Estimates, from a fitted model

ML-estimated index of refraction:
Cs5Ga3F14 | 1.44
GaBi3O6 | 2.43
Nd0.9Eu0.1SbO4 | 1.97
In5Ti3FeO15 | 2.30
CdSb2Sn | 3.33
Cs2Fe2Mo3O12 (P213) | 1.84
IF3 | 1.69
AsC2S2N3 | 1.92